Predictions of a model fitted to DFT for materials that may not exist (not first-principles results)

P-31m SrSb2O6(10-12) on P63/mmc MoTe2(0001); ML-r2SCAN+rVV10 with HSE06 band edges; valence offset (film less substrate) -3.26 eV
I41/amd GdVO4(110) on C2/c MgGeO3(11-1); ML-r2SCAN+rVV10 with HSE06 band edges (remark: 4f levels left out); valence offset (film less substrate) -0.68 eV
MgO(100) (Fm-3m) on top of BaTe2(100) (I4/mcm); ML-r2SCAN+rVV10 with HSE06 band edges; valence offset (film less substrate) -2.24 eV
LiCl(100) (Fm-3m) on top of TiO2(101) (P4_2/mnm); ML-r2SCAN+rVV10 with HSE06 band edges; valence offset (film less substrate) -0.63 eV
PbO(100) (Pbcm) on top of ZrO2(100) (P4_2/nmc), fit 2; ML-r2SCAN+rVV10 with HSE06 band edges; valence offset (film less substrate) 1.09 eV
Si2N2O(010) (Cmc2_1) on top of InP(110) (F-43m); ML-r2SCAN+rVV10 with HSE06 band edges; valence offset (film less substrate) -1.48 eV
Ag2MoO4(111) (Fd-3m) on top of Ba2ZnSb2(110) (Ibam); ML-r2SCAN+rVV10 with HSE06 band edges; valence offset (film less substrate) -2.14 eV
C(100) (Fd-3m) on top of AlP(111)B (F-43m), fit 2; ML-r2SCAN+rVV10 with HSE06 band edges; valence offset (film less substrate) 0.54 eV
InGaP2(100) (P-4m2) [zincblende (110)] on top of MgF2(100) (P4_2/mnm); ML-r2SCAN+rVV10 with HSE06 band edges; valence offset (film less substrate) 6.15 eV
Mg2Si(110) (Fm-3m) on top of Bi2Al4O9(100) (Pbam); ML-r2SCAN+rVV10 with HSE06 band edges; valence offset (film less substrate) 3.01 eV
Pbcn CaNb2O6(110) on Cc Cu2SiSe3(010); ML-r2SCAN+rVV10 with HSE06 band edges; valence offset (film less substrate) -3.70 eV
MoTe2(0001) (P6_3/mmc) on top of BaSrTi2O6(110) (I4mm) [perovskite (100)]; ML-r2SCAN+rVV10 with HSE06 band edges; valence offset (film less substrate) 1.77 eV
MgAl2O4(110) (Fd-3m) on top of La2O3(01-11) (P-3m1), fit 2; ML-r2SCAN+rVV10 with HSE06 band edges; valence offset (film less substrate) -1.16 eV
P3221 SiO2(01-11) on I4/mmm Bi2O2Se(112); ML-r2SCAN+rVV10 with HSE06 band edges; valence offset (film less substrate) -2.97 eV
GaAs(110) (F-43m) on top of NbFeSb(110) (F-43m); ML-r2SCAN+rVV10 with HSE06 band edges; valence offset (film less substrate) -0.15 eV
I-42m Cu2ZnGeS4(001) on P21/m HfSe3(001); ML-r2SCAN+rVV10 with HSE06 band edges; valence offset (film less substrate) 0.18 eV
Bi2SiO5(100) (Cmc2_1) on top of Ge(110) (Fd-3m); ML-r2SCAN+rVV10 with HSE06 band edges; valence offset (film less substrate) -3.04 eV
SnWO4(010) (Pnna) on top of B(10-11) (R-3m); ML-r2SCAN+rVV10 with HSE06 band edges; valence offset (film less substrate) -1.29 eV
BaSnO3(100) (Pm-3m) on top of ZnS(100) (F-43m); ML-r2SCAN+rVV10 with HSE06 band edges; valence offset (film less substrate) -0.70 eV
InN(11-20) (P6_3mc) on top of NdAlO3(11-20) (R-3c); ML-r2SCAN+rVV10 with HSE06 band edges (remark: 4f levels left out); valence offset (film less substrate) 1.74 eV
Fm-3m KF(100) on P63/mmc SrIn2P2(0001); ML-r2SCAN+rVV10 with HSE06 band edges; valence offset (film less substrate) -5.37 eV
ScF3(110) (Pm-3m) on top of BaTiSi3O9(0001) (P-6c2); ML-r2SCAN+rVV10 with HSE06 band edges; valence offset (film less substrate) -2.95 eV
SrHBr(001) (P4/nmm) on top of ZnO(10-10) (P6_3mc); ML-r2SCAN+rVV10 with HSE06 band edges; valence offset (film less substrate) -0.17 eV
NdRhO3(001) (Pnma) on top of 4H SiC(11-20); ML-r2SCAN+rVV10 with HSE06 band edges (remark: 4f levels left out); valence offset (film less substrate) -0.46 eV
F-43m InP(110) on R3m MoS2(0001); ML-r2SCAN+rVV10 with HSE06 band edges; valence offset (film less substrate) 0.10 eV
BeS(110) (F-43m) on top of ScPtSb(110) (F-43m); ML-r2SCAN+rVV10 with HSE06 band edges; valence offset (film less substrate) -2.70 eV
NaTmS2(10-14) (R-3m) on top of ZnTe(110) (F-43m); ML-r2SCAN+rVV10 with HSE06 band edges (remark: 4f levels left out); valence offset (film less substrate) -1.29 eV
VFeSb(110) (F-43m) on top of Ca4Sb2O(001) (I4/mmm); ML-r2SCAN+rVV10 with HSE06 band edges; valence offset (film less substrate) 0.15 eV
I4/mmm Ca2ZnN2(001) on R-3c Ga2O3(0001); ML-r2SCAN+rVV10 with HSE06 band edges; valence offset (film less substrate) 3.77 eV
CaCd2As2(0001) (P-3m1) on top of Cu3TaS4(110) (P-43m), fit 2; ML-r2SCAN+rVV10 with HSE06 band edges; valence offset (film less substrate) 1.23 eV
Pbam Pb3O4(100) on F-43m SiC(111)B; ML-r2SCAN+rVV10 with HSE06 band edges; valence offset (film less substrate) -0.13 eV
Cu2CdSiTe4(001) (I-42m) on top of Ca2Ge(100) (Pnma), fit 2; ML-r2SCAN+rVV10 with HSE06 band edges; valence offset (film less substrate) -0.75 eV